Predictions of a model fitted to DFT:

* Ti8Se3 (C2/m): ML-r2SCAN Debye velocity 3.93 km/s
* Lu6Y4Te15 (R-3c): ML-HSE06+D3 ρ 6.86 g/cc
* SbTe (P-3m1): ML-r²SCAN+rVV10 elastic stiffness C12 23 GPa
* LuScF6 (Fm-3m): ML-r²SCAN+U shifted to the HSE06 gap static refractive index n(0) 1.383